Estimates, from a fitted model

# ML-estimated lattice thermal conductivity [W/(m K)]; ML-estimated mean atomic volume [Å³]; ML-estimated bulk modulus [GPa]; ML-estimated melting point [kelvins]
Ag₃GeP₇ 1.74, 19.4, 69, 1039